Estimated by a model fitted to DFT

formula  space group  case  method  remark  result
β-silicon carbide  -  Be dopant on a C site paired with a Te dopant on a C site  estimated HSE06 hybrid DFT  shallow levels aren't counted  (+1/0) donor level below the conduction band 1.41 eV
o-hafnia  Pca2_1, no. 29  W dopant on a Hf site paired with an interstitial Li atom  surrogate HSE06 hybrid DFT  shallow levels aren't counted  (0/−2) transition level above the valence band 4.8 eV
Al2O3  C2/m  Nb migration by the interstitial mechanism, θ-phase, charge +2  ML-estimated r2SCAN meta-GGA  -  migration barrier 1.09 eV
monoclinic ZrO2  P21/c  Al on Zr's site next to interstitial Ni  ML-HSE06 hybrid DFT  -  binding energy of the complex (positive if bound) for Al_Zr[−1] + Ni_i[+1] ⇌ (Al_Zr–Ni_i)[0] 1.1 eV